Calculated results with some random noise added

Compound  Symmetry  Case  Functional  Remark  Result
MgO  Fm-3m  aluminum in place of one magnesium atom next to a H_i interstitial  approximate HSE06  -  pair binding energy (Al_Mg(+1) + H_i(+1) → Al_Mg–H_i(+2)) -0.02 eV
α-Al2O3  -  Si interstitial in charge state +4  approximate HSE06  r2SCAN's barrier changed by +0.51 eV from the smaller supercell to the larger, so it may not be converged in the cell's size  hopping barrier for long-range diffusion (in all three dimensions) 2.92 eV
cubic diamond (C)  -  Ge on C's site next to Sn on C's site  approximate HSE06  Ge_C–Sn_C(+1) may not be converged; Ge_C–Sn_C(0) may not be converged  transition level above valence band (+1/0) 1.33 eV
monoclinic HfO2  -  Ca on Hf's site next to Ca on Hf's site  approximate HSE06  the host may rearrange around Ca_Hf–Ca_Hf(-1); the host may rearrange around Ca_Hf–Ca_Hf(-2)  transition level below conduction band (-1/-2) 5.06 eV
fluorite CaF2  -  nearest-neighbour pair of the Na-on-Ca substitution and Y substituting for Ca  approximate HSE06  -  binding energy, neutral complex from neutral partners 8.67 eV
GaSb  -  vacancy-mediated Si_Ga (V_Ga partner), q = -2, zinc-blende  approximate r2SCAN  -  diffusion barrier (in all three dimensions) 1.77 eV
wurtzite AlN  -  nearest-neighbour pair of the Si_Al substitutional defect and Li at a site normally held by Al  approximate HSE06  -  E_B (neutral) 5 eV
cubic Y2O3  -  Zn on Y's site  approximate HSE06  -  transition level above valence band (0/-1) 0.8 eV
anatase TiO2  I41/amd  O vacancy beside substitutional N on the O sublattice  approximate HSE06  N_O–v_O(+1) is lower with its parts further apart; a level of N_O–v_O may be missing  binding energy (positive if they attract) (between neutral defects) 2.27 eV
c-Si  -  complex of the Au-on-Si substitution and Al substituting for Si at nearest-neighbour separation  approximate HSE06  -  transition level below conduction band (-1/-2) -0.06 eV
ZrO2  -  interstitially diffusing W with charge +6, monoclinic  approximate r2SCAN  r2SCAN's barrier changed by -0.81 eV from the smaller supercell to the larger, so it may not be converged in the cell's size; The r2SCAN search in 96 sites also met a path whose top is at only about 2.0 eV  migration barrier (along [1 0 1]) 1.9 eV
wurtzite GaN  P63mc  single C atom replacing Ga immediately neighbouring the H interstitial  approximate HSE06  -  energy released by the reaction C_Ga(+1) + H_i(+1) → C_Ga–H_i(+2) 1.92 eV
zinc-blende InP  F-43m  C on P's site next to O on P's site  approximate HSE06  -  reaction energy gain for C_P(-1) + O_P(+1) → C_P–O_P(0) 0.52 eV
cubic BN  -  In_B-V_B pair in the -3 charge state  approximate HSE06  -  migration barrier (in all three dimensions) 3.51 eV
β-Ga2O3  -  mobile interstitial Ta in the +5 charge state  approximate r2SCAN  In r2SCAN a form with the displaced host atom further from the guest, or the host further rearranged, lies up to 0.3 eV below the lowest compact form; The r2SCAN search in 240 sites also met a path whose top is at only about 1.6 eV  kinetic barrier to long-range diffusion (along [0 1 0]) 2.49 eV
bixbyite In2O3  Ia-3  Si atom occupying an In site next to Si substituting for In  approximate HSE06  -  neutral binding energy 1.03 eV